Machine-learning estimates, not calculations

Cd on Hf's site next to interstitial Fe in HfO2 (Pca21) was studied in ML-HSE, where its complex binding energy for Cd_Hf^-2 + Fe_i^+2 -> (Cd_Hf–Fe_i)^0 (positive if bound) equals 1.38 eV.